Cs2MgPtO4 in I-4 / ML-PBE0 (remark: without LO-TO splitting) / ω_max(Γ): 737 1/cm
ZnAl₂Te₄ (001) with a PtGe (101) overlayer / ML-r²SCAN+rVV10 (remark: this method failed a lab check) / W_sep: 1.2 J/m^2
La₂O₂S (0001) with a CrBr₃ (0001) overlayer / ML-r²SCAN+rVV10 (remark: this method failed a lab check) / W_sep: 0.3 J/m^2
Fe2O2(OH) in P1 / ML-r²SCAN+U (remark: without LO-TO splitting) / ω_max(Γ): 2967 1/cm
hexagonal YSi₂ (112̄0) on a Ba₄Sb₂O (001) substrate / ML-r²SCAN+rVV10 with HSE06 band edges (remark: this method failed a lab check) / n-type barrier height: 0.4 eV
LaNi9Ge2 in Pmmm / ML-DFT-r2SCAN / plasma frequency: 2.7 eV
interface between Ag (111) and BaO-terminated BaZrO₃ (001) / ML-r²SCAN+rVV10 with HSE06 band edges / n-type barrier height: 2.5 eV
P63/mmc Cr2AlC(0001) on Cmcm CsCuO(110) / ML-r²SCAN+rVV10 with HSE06 band edges (remark: this method failed a lab check) / n-type barrier height: 1.6 eV
Cs₂K₃Sb₂Te₅S₂ in R3̄m / ML-DFT-HSE06 / estimated VBM–CBM gap: 0.0 eV
TiFe2SiC in Cmcm / ML-DFT-r2SCAN / estimated VBM–CBM gap: 0.0 eV
LuN (100) with a SiO₂ (110) [I4̄2d] overlayer / ML-r²SCAN+rVV10 (remark: this method failed a lab check) / W_sep: 2.1 J/m^2
fcc Zn, (100) face / ML-DFT-r2SCAN / work function: 4.2 eV
Ca₆Pb₂NCl in Fm3̄m, V_{Cl}⁰ center, in the chlorine-rich limit / ML-r²SCAN+rVV10 / ΔEf: 4.5 eV
Hf₃AuIn₂ in Fd3̄m / ML-DFT-r2SCAN / bulk modulus B0: 116 GPa
Cs2BiMoO4(PO4) in P4/m, at 300 K / ML-DFT-r2SCAN / isotopically pure lattice thermal conductivity: 0.6 W m⁻¹ K⁻¹
Li₃₀InGaTe₇S₁₁ in P1̄ / ML-DFT-HSE06 / estimated VBM–CBM gap: 3.0 eV